Estimates for ideal, clean interfaces

1. NbB (111) [Cmcm] on top of PtGe (011) [Pnma]: ML-predicted r2SCAN+rVV10 interfacial work of separation 3.04 J/m^2
2. Tc (0001) [P63/mmc] on top of La10Si8O3 (10-10) [P6/mmm]: ML-predicted r2SCAN+rVV10 interfacial work of separation 3.14 J/m^2
3. NbIr (100) [P4/mmm] on top of CuAlSe2 (110) [I-42d]: ML-predicted r2SCAN+rVV10 (remark: this method failed a lab check: work of separation) interfacial work of separation 2.56 J/m^2
4. MoP (10-11) [P-6m2] on top of Cu (110) [Fm-3m]: ML-predicted r2SCAN+rVV10 interfacial work of separation 3.14 J/m^2
5. Ag (100) [Fm-3m] on top of Zr3Al3C5 (0001) [P63/mmc]: ML-predicted r2SCAN+rVV10 interfacial work of separation 2.39 J/m^2
6. LuIr2 (110) [Fd-3m] on top of Ca2Nb2O7 (110) [Fd-3m]: ML-predicted r2SCAN+rVV10 (remark: this method failed a lab check: work of separation) interfacial work of separation 1.61 J/m^2
7. LaSe (100) [Fm-3m] on top of YN (100) [Fm-3m]: ML-predicted r2SCAN+rVV10 (remark: this method failed a lab check: work of separation) interfacial work of separation 0.83 J/m^2
8. interface between Al3Sc (111) and monazite-type LaPO4 (001): ML-predicted r2SCAN+rVV10 (remark: this method failed a lab check: a work of adhesion's change between two substrates) interfacial work of separation 0.83 J/m^2
9. Ru2Si (001) [Pnma] on top of ZrRu (100) [Pm-3m]: ML-predicted r2SCAN+rVV10 interfacial work of separation 4.55 J/m^2
10. interface between Ce (111) and Fe2P-type Pd2Si (0001): ML-predicted r2SCAN+rVV10 (remark: this method has passed no lab check, and failed one on pairs that react) interfacial work of separation 3.1 J/m^2
11. CoGa (110) [Pm-3m] on top of Ta5Ge3 (110) [I4/mcm]: ML-predicted r2SCAN+rVV10 interfacial work of separation 3.88 J/m^2
12. ZnSe (100) [F-43m] on top of AlP (110) [F-43m]: ML-predicted r2SCAN+rVV10 interfacial work of separation 1.01 J/m^2
13. Fm-3m Co(111) on Pnnm CuSe2(101): ML-predicted r2SCAN+rVV10 interfacial work of separation 2.44 J/m^2
14. HfIr3 (100) [Pm-3m] on top of YSe (100) [Fm-3m]: ML-predicted r2SCAN+rVV10 interfacial work of separation 3.54 J/m^2
15. C (0001) [P63/mmc] on top of ScNi2 (111) [Fd-3m]: ML-predicted r2SCAN+rVV10 interfacial work of separation 1.23 J/m^2
16. Nb3B2 (100) [P4/mbm] on top of NiSb (10-11) [P63/mmc]: ML-predicted r2SCAN+rVV10 interfacial work of separation 4.48 J/m^2